Neural-network predictions for possibly hypothetical materials

ML-r2SCAN meta-GGA run on SrLaAl₃S₇ (Cmm2, no. 35) finished: hole density of states mass = 2.59 m_e
ML-r2SCAN meta-GGA run on Ca2Cu4GeAs3 (P-4m2) finished: highest plasma frequency = 4.27 eV
ML-r2SCAN meta-GGA run on AuTl3Bi (C2/m) (remark: probably metallic, and in good metals electrons carry most of the heat) finished: minimum lattice thermal conductivity = 0.221 W/(m K)
ML-r2SCAN meta-GGA run on Ni₂IrSn₆ (P3̄1m, no. 162) finished: unscreened plasma energy of free electrons = 4.72 eV
ML-r2SCAN meta-GGA run on Pb₂In₂Si₂O₉ (Pna2₁, no. 33) finished: electron Frohlich coupling = 3.20
ML-r2SCAN meta-GGA run on LaCo₂Al₂ (P4/nmm, no. 129) finished: colour CIELAB (L*) = 80.5
ML-r2SCAN meta-GGA run on Mo₃Ge₂Si₄ (Pbam, no. 55) finished: resistivity times mean free path = 86 ×10⁻¹⁶ Ω m²
ML-r²SCAN + spin-orbit coupling run on cubic AlF₃ finished: valence spin splitting coefficient α = 0.0000 eV Å